Estimated by a model fitted to DFT

Task: estimate the ML-estimated r²SCAN+rVV10 result for P63/mmc Tb(10-10) on Im-3m K(110).
Answer: work of interfacial separation 0.49 J/m2